| formula | symmetry | case | theory | remark | result |
|---|---|---|---|---|---|
| Mg₁₅SnSb₂As₆N₂₄ | #2 | - | ML-DFT-r2SCAN | - | CBM effective mass 0.6 m₀ |
| Pd₃Gd₂SiO₆ | #12 | (131̄) surface plane | an ML model of the study of adsorption in HSE06+D4 (starting from r²SCAN's structures) | - | HSE06-D4 adsorption energy of CO -1.5 eV |
| single-layer antimonene contacted by Ag(111) | - | - | ML-r²SCAN+rVV10 | - | unrelaxed work of adhesion 0.9 J/m2 |
| Fm-3m NdS(100) on Fd-3m Si(111) | - | - | ML-r²SCAN+rVV10 | this method failed a lab check | ideal work of separation 1.9 J/m2 |
| a-HfSiO₄–HfRh interface | - | - | ML-DFT-r2SCAN | a learned potential made the glass; this method failed a lab check | Φm,eff 4.1 eV |
| LaLu₀.₅Al₀.₅O₃–KNbO₃ heterointerface grown on NdScO₃(001) | - | - | an ML model of a dielectric-dependent hybrid + SOC | this method failed a lab check | VBO (LaAl₀.₅Lu₀.₅O₃ − KNbO₃) 0.1 eV |
| LuBi2O4At | P4/mmm | - | ML-DFT-r2SCAN | - | ion-clamped dielectric constant 6.7 |
| orthorhombic GeF₂(011) contacted by fcc Rh(110) | - | - | ML-r²SCAN+rVV10 with HSE06 band edges | this method failed a lab check | electron barrier height 2.8 eV |
| NiIr₂Se₄ | #227 | - | ML-DFT-r2SCAN | - | shear modulus G 42 GPa |
| KNaLaNbO₅ | #129 | N atom occupying an O lattice site | ML-r²SCAN with HSE06 band edges | further charges may be stable | (0/-1) thermodynamic transition level above the valence band edge 1.9 eV |
| In₀.₂₅Ga₀.₇₅As₀.₅₆₂₅P₀.₄₃₇₅–GaAs heterointerface grown on GaAs(001) | - | - | ML-HSE06 + SOC | this method failed a lab check | VBO (In₀.₂₅Ga₀.₇₅As₀.₅₆₂₅P₀.₄₃₇₅ − GaAs) -0.2 eV |
| La₂BiCu | #99 | - | ML-DFT-r2SCAN | - | predicted bandgap 0.0 eV |